In0.25Ga0.75Sb/CdSe on InAs(110) was studied in ML-HSE06 + spin-orbit coupling (remark: this method failed a lab check), where its VBO (first layer relative to the second layer) equals 1.59 eV.

Within ML-HSE06 + spin-orbit coupling, the Hg<sub>x</sub>Mg<sub>1−x</sub>S (x = 0.1875)/In<sub>x</sub>Al<sub>1−x</sub>As (x = 0.125) heterojunction (substrate: In<sub>0.5</sub>Ga<sub>0.5</sub>P(001)) (remark: this method failed a lab check) is found to have a VBO (first layer relative to the second layer) of -1.60 eV.

Zn0.125Cd0.625Mg0.25Te/CdSe on InP0.1875Sb0.8125(001) was studied in ML-HSE06 + spin-orbit coupling (remark: this method failed a lab check), where its VBO (first layer relative to the second layer) equals 0.36 eV.

Within ML-HSE06 + spin-orbit coupling, the CdTe/CdS<sub>1−x</sub>Se<sub>x</sub> (x = 0.875) heterojunction (substrate: ZnTe(001)) (remark: this method failed a lab check) is found to have a VBO (first layer relative to the second layer) of 1.02 eV.

In0.125Ga0.875As/Cd0.875Mg0.125S on GaAs(001) was studied in ML-HSE06 + spin-orbit coupling (remark: this method failed a lab check), where its VBO (first layer relative to the second layer) equals 1.52 eV.

the Cd<sub>0.8125</sub>Mg<sub>0.1875</sub>S<sub>0.125</sub>Te<sub>0.875</sub>/Hg<sub>0.0625</sub>Cd<sub>0.4375</sub>Mg<sub>0.5</sub>Te heterojunction (substrate: Zn<sub>0.0625</sub>Mg<sub>0.9375</sub>Te(001)) was studied in ML-HSE06 + spin-orbit coupling (remark: this method failed a lab check), where its VBO (first layer relative to the second layer) equals 0.11 eV.

Within ML-HSE06 + spin-orbit coupling, the Al<sub>0.25</sub>Ga<sub>0.75</sub>As<sub>0.625</sub>Sb<sub>0.375</sub>/Ga<sub>0.1875</sub>Al<sub>0.8125</sub>As<sub>0.1875</sub>Sb<sub>0.8125</sub> heterojunction (substrate: GaSb(110)) (remark: this method failed a lab check) is found to have a VBO (first layer relative to the second layer) of 0.15 eV.

In0.375Al0.625As0.3125Sb0.6875/In0.875Al0.125As on InP(001) was studied in ML-HSE06 + spin-orbit coupling (remark: this method failed a lab check), where its VBO (first layer relative to the second layer) equals 0.47 eV.

In0.5Al0.5As/InAs on CdSe0.6875Te0.3125(001) was studied in ML-HSE06 + spin-orbit coupling (remark: this method failed a lab check), where its VBO (first layer relative to the second layer) equals -0.10 eV.

In0.375Al0.4375Ga0.1875As/InAs0.3125P0.6875 on InP(110) was studied in ML-HSE06 + spin-orbit coupling (remark: this method failed a lab check), where its VBO (first layer relative to the second layer) equals 0.03 eV.

AlAs0.5P0.5/In0.0625Al0.9375P on GaAs0.0625P0.9375(001) was studied in ML-HSE06 + spin-orbit coupling (remark: this method failed a lab check), where its VBO (first layer relative to the second layer) equals 0.32 eV.

Within ML-HSE06 + spin-orbit coupling, Ge/Si0.78125Ge0.21875 on InP(001) (remark: this method failed a lab check) is found to have a VBO (first layer relative to the second layer) of 0.42 eV.

Within ML-HSE06 + spin-orbit coupling, Al0.5Ga0.5As0.3125Sb0.6875/In0.6875Al0.3125As on InP(001) (remark: this method failed a lab check) is found to have a VBO (first layer relative to the second layer) of 0.52 eV.

the In<sub>0.875</sub>Al<sub>0.125</sub>As<sub>0.375</sub>P<sub>0.625</sub>/In<sub>0.6875</sub>Al<sub>0.1875</sub>Ga<sub>0.125</sub>P heterojunction (substrate: InP(110)) was studied in ML-HSE06 + spin-orbit coupling (remark: this method failed a lab check), where its VBO (first layer relative to the second layer) equals 0.16 eV.

the In<sub>0.125</sub>Al<sub>0.8125</sub>Ga<sub>0.0625</sub>As<sub>0.0625</sub>P<sub>0.9375</sub>/In<sub>x</sub>Ga<sub>1−x</sub>As (x = 0.25) heterojunction (substrate: GaAs(001)) was studied in ML-HSE06 + spin-orbit coupling (remark: this method failed a lab check), where its VBO (first layer relative to the second layer) equals -0.89 eV.

In0.375Ga0.625As0.3125P0.6875/In0.4375Al0.5625As0.1875P0.8125 on InAs0.625Sb0.375(001) was studied in ML-HSE06 + spin-orbit coupling (remark: this method failed a lab check), where its VBO (first layer relative to the second layer) equals 0.33 eV.